# Machine-learning estimates for materials that may not exist (not calculations)

ML-r2SCAN+rVV10 gives LaSb<sub>5</sub>O<sub>12</sub>(10-14)/Ba<sub>2</sub>SnO<sub>4</sub>(001) (remark: this method failed a lab check) a separation work of 1.08 J m⁻². ML-r²SCAN gives a Nb<sub>3</sub>Ir gate electrode on ZrO<sub>2</sub>, with 4.5 O/nm² at the interface (remark: a learned potential made the glass) an unrelaxed work of separation of 3.71 J m⁻². ML-r²SCAN predicts that Ti2Mn6Ge4C3N (C222) has a bulk elastic modulus of 126 GPa. ML-r2SCAN with HSE06 band edges predicts that interstitial B in B3InN4 (P-43m) (remark: further charges may be stable) has a charge-state transition level (0/-1) referenced to the VBM of 3.42 eV.